Approximate values: calculated results with some random noise added.

The approximate HSE06 + SOC number for the hole barrier from the first layer into the second of GaN/Al0.25Ga0.75N on ZnO(0001) (remark: this method failed a lab check: barrier for holes) is 0.1 eV.
The approximate HSE06 + SOC functional places the hole barrier from the first layer into the second for the junction between Al$_{x}$Ga$_{1-x}$As (x = 0.4375) and GaAs on a (110) GaAs substrate at -0.28 eV.
For In0.75Ga0.25As0.5625Sb0.4375/GaSb on GaSb(001), approximate HSE06 + SOC gives the hole barrier from the first layer into the second as about -0.3 eV.
For the junction between In$_{0.25}$Al$_{0.75}$As$_{0.375}$P$_{0.625}$ and Ge on a (110) GaAs substrate, the hole barrier from the first layer into the second expected from approximate HSE06 + SOC is about -1.3 eV.
Approximate dielectric-dependent hybrid + SOC hole barrier from the first layer into the second for the junction between K$_{x}$Na$_{1-x}$TaO$_{3}$ (x = 0.5) and LaGa$_{x}$Sc$_{1-x}$O$_{3}$ (x = 0.5) on a (001) SrTiO$_{3}$ substrate: -0.29 eV.
The hole barrier from the first layer into the second for GaAs0.625P0.375/Al0.875Ga0.125P on GaAs(001), according to approximate HSE06 + SOC, is 0.6 eV.
Approximate HSE06 + SOC hole barrier from the first layer into the second for the junction between InP and In$_{x}$Al$_{1-x}$As (x = 0.75) on a (110) InAs$_{0.625}$P$_{0.375}$ substrate: -0.3 eV.
